Surrogate-model predictions

surrogate r2SCAN+rVV10 predicts that Ru (10-11)/NiSi2 (110) has a work of separation of 4.53 J/m².
surrogate r2SCAN+rVV10 predicts that CoAl (110)/InGaZnO4 (11-20) (remark: this method failed a lab check: work of separation) has a work of separation of 2.25 J/m².
surrogate r2SCAN+rVV10 gives LiGa (111)/SrMg2Bi2 (10-11) (remark: this method failed a lab check: work of separation) a work of separation of 0.66 J/m².
surrogate r2SCAN+rVV10 gives Ir (100)/PrCd (100) a work of separation of 4.74 J/m².